Estimates for ideal, clean interfaces

compound	theory	remark	work of separation [J m⁻²]
R-3m RbHoO2(10-14) on I41/a SrMoO4(112)	ML-r2SCAN+rVV10	-	0.86
CuAl(11-2)/NdAlO3(10-14) stack	ML-r2SCAN+rVV10	this method failed a lab check: work of separation	1.42
Pm-3m TiRe(110) on Fm-3m Th(111)	ML-r2SCAN+rVV10	-	3.76
SrCN2(01-12)/K2O(110) stack	ML-r2SCAN+rVV10	-	0.65
Pnma Mg2SiO4(100) on P42/nmc HfO2(001)	ML-r2SCAN+rVV10	-	1.2
Fd-3m YRh2(110) on F-43m YNiSb(110)	ML-r2SCAN+rVV10	this method failed a lab check: work of separation	2.77
Zn(0001)/InSe(0001) [P63/mmc] stack	ML-r2SCAN+rVV10	this method failed a lab check: work of separation	0.35
HfRu(100)/RuO2(100) stack	ML-r2SCAN+rVV10	-	5.28
Cmmm BiTi8O7(010) on Pm-3m LuMg(111)	ML-r2SCAN+rVV10	-	1.9
BiAlO3(11-20)/Cu3TaS4(110) stack	ML-r2SCAN+rVV10	-	1.17
Sn(101)/SrGa2Te4(010) stack	ML-r2SCAN+rVV10	this method failed a lab check: work of separation	0.46
NbIr(110)/TiN(100) stack	ML-r2SCAN+rVV10	-	2.96
NiSb(10-10)/Gd2BiO2(001) stack	ML-r2SCAN+rVV10	-	2.19
P6222 NbGe2(0001) on P-6m2 MoP(10-11)	ML-r2SCAN+rVV10	-	3.79
Na(110) on MoO2(100) (tugarinovite structure)	ML-r2SCAN+rVV10	this method has passed no lab check, and failed one on pairs that react	1.35
KYS2(0001)/YF3(101) stack	ML-r2SCAN+rVV10	-	0.34
P63/mmc Zr2InN(10-10) on Cmcm Fe3Al2Si4(010)	ML-r2SCAN+rVV10	-	1.94
Zn(0001)/PtAl(111) stack	ML-r2SCAN+rVV10	-	2.79
MgCu2(111)/NiMnSb(100) stack	ML-r2SCAN+rVV10	-	2.88
Fm-3m Al(111) on Pm-3m SrTl(111)	ML-r2SCAN+rVV10	-	1.37
I4/mcm V5Si3(110) on Pm-3m Ca3SnO(100)	ML-r2SCAN+rVV10	this method failed a lab check: work of separation	1.59
Pnma Nb2C(201) on I41/amd Mo2N(001)	ML-r2SCAN+rVV10	-	4.54
Be(0001)–GaN(11−20) interface	ML-r2SCAN+rVV10	this method failed its lab check	1.9
CoGe(001)/HfW2(100) stack	ML-r2SCAN+rVV10	-	5